Estimates, from a fitted model

Columns: ML-estimated band gap [eV]; ML-estimated volume per atom [Å³/atom]; ML-estimated relative permittivity; ML-estimated enthalpy of formation ΔH_f [eV/atom]
cubic Mn₀.₉₆Ti₀.₀₄S₂ (Pa-3) 1.75, 19.0, 12.8, -0.75
ClPrTe 1.70, 27, 16.3, -2.12
GaAs₀.₇Bi₀.₃ 0.39, 25, 16.6, -0.28
Si₀.₈₉₃Se₀.₀₅₇O 4.18, 15.4, 6.2, -2.38
GaP₀.₀₅N₀.₉₅ 3.07, 11.8, 10.1, -0.71
Li₀.₉Cs₀.₁Ag₂PS₄ 3.01, 21, 8.5, -0.56
WSeCl₄ 2.09, 27, 6.0, -0.80
TlPb₀.₁₃Ge₀.₈₇Br₃ 2.44, 33, 21.5, -0.78
Ba₃LiSbO₆ 4.08, 15.6, 17.6, -2.63
orthorhombic MgCs₂S₂ (Ibam) 4.02, 33, 8.4, -1.53
CoGa2Te4 1.00, 28, 14.0, -0.38
SnGa₂K₂S₆ 2.63, 26, 8.9, -1.05
Tl₆CoSe₂O₁₀ 2.61, 18.1, 13.6, -0.93
BiNaS₂O₆ 3.54, 14.4, 17.2, -1.50
Sr₄.₈₀₄₂Zn₃.₂₀₂₈Ge₂.₀₄₃Bi₇.₉₄₉Se₂₄ 0.97, 27, 37.4, -0.82
Nd₂B₂MoO₉ 3.45, 12.3, 12.6, -2.99
FeSr₃Te₄Br 0.89, 32, 14.3, -1.45
Mn₂La₂Te₂O₃ 1.39, 19.9, 24.9, -2.37
HgK₂Se₂ 2.38, 32, 8.8, -0.97
cubic Cr₄NdAgTe₈ (F-43m) 0.18, 27, 15.0, -0.57
GaCe₃S₆ 1.91, 24, 15.0, -2.08
GaBa₂SbO₆ 2.98, 13.1, 17.3, -2.55
Cs₃As₂Cl₉ 3.07, 31, 10.0, -1.48
AlAs₀.₇₉Sb₀.₂₁ 1.76, 24, 10.8, -0.51
Ag₄Sc₃YSrS₉ 1.94, 21, 19.0, -1.55
monoclinic Na₂Si₀.₁C₀.₉N₂ (C2/m) 4.20, 13.6, 7.2, -0.54
SrPd(SeO3)2 2.44, 16.0, 7.3, -1.50
C2/m Nd4S4Te3 1.36, 28, 18.1, -1.95
Bi0.6La0.4Rh3O6 1.11, 11.6, 17.7, -1.30
ZrTa0.9V0.1N3 1.62, 11.2, 82, -1.44
Na₂Ge₂S₈Pt₃ 1.96, 22, 10.5, -0.66
Ga1.85Sn0.15O3 4.87, 10.7, 12.5, -2.21